According to ML-r²SCAN with HSE06 band edges, an AuCu3 contact on diamond(111) (remark: this method failed a lab check) has a barrier height ΦBn of 4.20 eV. At the ML-HSE06 + SOC level, the interface of ZnCdSe (87.5% Zn) with SiSn (6.25% Sn) grown on Si0.6875Ge0.3125(001) (remark: this method failed a lab check) shows a VBM of Zn0.875Cd0.125Se relative to Si0.9375Sn0.0625 of -0.68 eV.